Estimates, from a fitted model

For each compound: ML-estimated linear thermal expansion coefficient [10⁻⁶/K]; ML-estimated formation enthalpy [eV/atom]; ML-estimated melting temperature [K]; ML-estimated highest phonon frequency [cm⁻¹]
CuPtS2 7.5 -0.35 1181 378
SrNdCuB4 9.5 -0.44 1734 828
NaK2RuF6 24.2 -2.66 1049 546
Ca0.8Sr0.2NdMn2O6.04 11.0 -2.78 1947 674
Y0.05VDy0.95O4 4.6 -3.19 2055 886
CsSb4 23.9 -0.23 768 186
BaAl2GeSe6 11.2 -1.16 1220 399
MnPtO 8.4 -1.33 1714 450
MnSb1.84Bi0.16O4 (P42/mbc, no. 135) 7.3 -1.64 1131 703
Sc0.72Zr0.28Al3 15.0 -0.48 1646 350
Zn3Si3In2O12 6.7 -2.47 1826 952
Zr(MoS4)2 12.9 -0.79 1066 535
FeC4I2O4 18.6 -0.63 623 1902
CuGe4 15.4 0.04 633 241
Cu2SiO4 9.2 -1.79 1477 955
Zn3Cr2(SiO4)3 6.8 -2.59 1869 949
Ni2W 8.2 -0.06 1883 261
Mn4Ge7 18.1 -0.09 1023 266
Cd5V3O12F 10.6 -2.02 1425 923
Lu2Co16.25Ni0.75 10.4 -0.11 1578 315
Sr4BiB3O10 12.5 -2.81 1542 1301
FeSe6 25.1 -0.11 602 293
Pt0.08Ir0.92 6.6 0.04 2465 202
Si3Rh2WS12 10.6 -0.67 1189 581
HfC0.912N0.048 7.3 -1.13 3995 560
Nb0.99Ta0.01C0.94 (Fm-3m, no. 225) 7.4 -0.73 3762 563
Ti3Si0.14Ge0.86C2 8.7 -0.91 2472 675
ZnIn2B2O7 7.7 -2.25 1702 1212
Ti3Si0.6Ge0.4C2 9.3 -0.90 2456 682
La2Ti3CuN10 (I4/mmm) 9.8 -1.12 1596 989
Dy2Ho3Co2As3O18 7.2 -2.68 1790 880
Ca5P3O12.025F0.96H0.04 13.3 -3.34 1895 1196